Output of a DFT surrogate for possibly hypothetical materials:

formula; symmetry; system; functional; remark; transition level above valence band (0/-1) [eV]
monoclinic K3BAs2; C2/c, No. 15; Be dopant on a B site; ML-r2SCAN+rVV10 with HSE06 band edges; further charges may be stable; 0.8
tetragonal BeO; P4_2/mnm, No. 136; Li dopant on a Be site; ML-DFT-HSE06; further charges may be stable; 0.9
Fe2O3; R-3c; C on Fe's site; ML-r2SCAN with HSE06 band edges; further charges may be stable; 2.9
hexagonal GaP; P6_3mc, No. 186; Ge dopant on a P site; ML-r2SCAN with HSE06 band edges; further charges may be stable; 0.2